Machine-learning estimates, not calculations

According to ML-predicted DFT-HSE06, a H interstitial defect adjacent to interstitial Si in silicon-I has a binding energy E$_b$ (Fermi energy at the conduction band edge, positive = bound) of 1.79 eV.
According to ML-estimated DFT-HSE06, a Cu dopant on a Hf site adjacent to an Y dopant on a Hf site in hafnium oxide (HfO$_2$) [Pca2$_1$, orthorhombic] has a binding energy E$_b$ (Cu$_{\mathrm{Hf}}$[−3] + Y$_{\mathrm{Hf}}$[−1] -> (Cu$_{\mathrm{Hf}}$-Y$_{\mathrm{Hf}}$)[−4], positive = bound) of -0.26 eV.
At the ML-DFT-HSE06 level, interstitial Be next to interstitial Fe in wurtzite GaN [P63mc] shows a binding energy E$_b$ (Be$_{\mathrm{i}}$[+2] + Fe$_{\mathrm{i}}$[0] + 2 e⁻ -> (Be$_{\mathrm{i}}$-Fe$_{\mathrm{i}}$)[0], positive = bound) of 0.6 eV.
At the ML-DFT-r2SCAN level, Ti interstitial migration in zinc telluride (ZnTe) [F$\bar{4}$3m, cubic] (zinc-blende, 4+ charge state) shows a migration barrier of 1.52 eV.
At the estimated DFT-HSE06 level, a W dopant on a Ge site adjacent to an O vacancy in alpha-quartz germanium dioxide shows a binding energy E$_b$ (W$_{\mathrm{Ge}}$[0] + V$_{\mathrm{O}}$[0] + e⁻ -> (W$_{\mathrm{Ge}}$-V$_{\mathrm{O}}$)[−1], positive = bound) of 0.63 eV.
According to surrogate DFT-HSE06, Hf on Al's site next to interstitial Na in wurtzite AlN [P63mc] has a binding energy E$_b$ (Hf$_{\mathrm{Al}}$[+1] + Na$_{\mathrm{i}}$[+1] -> (Hf$_{\mathrm{Al}}$-Na$_{\mathrm{i}}$)[+2], positive = bound) of -0.41 eV.
According to ML-DFT-HSE06, a Na dopant on a Ti site adjacent to interstitial Ti in rutile titanium dioxide [P4$_2$/mnm, tetragonal] (remark: shallow levels aren't counted) has a (+3/+1) level's depth below the conduction band minimum of 2.8 eV.
According to ML-DFT-HSE06, a Ta dopant on a Zn site adjacent to interstitial O in IGZO (InGaZnO$_4$) [P2/m, monoclinic] (atomically ordered alloy) has a binding energy E$_b$ (Ta$_{\mathrm{Zn}}$[+1] + O$_{\mathrm{i}}$[0] -> (Ta$_{\mathrm{Zn}}$-O$_{\mathrm{i}}$)[+1], positive = bound) of 2.48 eV.
At the ML-predicted DFT-r2SCAN level, Mo migration by the interstitial mechanism in CdTe [F-43m] (zinc-blende, charge +2) shows a migration barrier of 0.72 eV.
At the estimated DFT-HSE06 level, a Nb dopant on an In site adjacent to a H interstitial defect in zinc-blende indium phosphide [F$\bar{4}$3m, cubic] shows a binding energy E$_b$ (Fermi energy at mid-gap, positive = bound) of 0.26 eV.
At the estimated DFT-HSE06 level, B on Si's site next to Sn on C's site in 3C-SiC [F-43m] shows a binding energy E$_b$ (B$_{\mathrm{Si}}$[−1] + Sn$_{\mathrm{C}}$[+1] -> (B$_{\mathrm{Si}}$-Sn$_{\mathrm{C}}$)[0], positive = bound) of 2.37 eV.
According to ML-predicted DFT-HSE06, a Ga dopant on an O site adjacent to a P dopant on a Si site in quartz (silica) [P3$_2$21, trigonal] (remark: shallow levels aren't counted) has a (+2/+1) level relative to the valence band maximum of 2.28 eV.